Learned estimates of DFT results for known or invented materials (not calculations):

When As on In's site in InP in P63mc is calculated with ML-HSE06 (remark: further charges may be stable), the ε(0/1+) − Ev is 0.88 eV.
When amorphous TiO2-Y2O3-Bi2O3 (molar ratio 84.4:12.7:2.9) is calculated with ML-r²SCAN+rVV10 (remark: a learned potential made the glass), the formation energy is -3.39 eV per atom.
We ran an ML model of the study of a defect (r²SCAN, against HSE06's band edges) on Sc on Cu's site in Cu3PSe2S2 in Pmn21 (remark: further charges may be stable) and found that its mid-gap defect formation energy in the most favourable chemical-potential limit is 2.85 eV.
When BaCO3(001) on top of ZrS3(001) is calculated with ML-r²SCAN+rVV10 (remark: this method failed a lab check), the ideal work of separation (W_sep) is 0.26 J/m2.
We ran ML-r2SCAN on Mn8VSi2B9 (130) in Cmcm and found that its vacuum work function is 4.66 eV.
When ML PbI2 supported on In(101) is calculated with ML-r²SCAN+rVV10 with HSE06 band edges (remark: this method failed a lab check), the electron barrier height is -0.26 eV.
When the Cd0.625Mg0.375S0.5Se0.5/Hg0.125Zn0.375Cd0.5Se0.5625Te0.4375 heterojunction on InP(001) is calculated with ML-HSE06 + SOC (remark: this method failed a lab check), the valence band discontinuity ΔEv (positive if higher in Cd0.625Mg0.375S0.5Se0.5) is -1.20 eV.
When SnLi2O3 in Fddd is calculated with ML-r2SCAN, the average linear thermal expansion coefficient at 300 K is 19.6 ppm/K.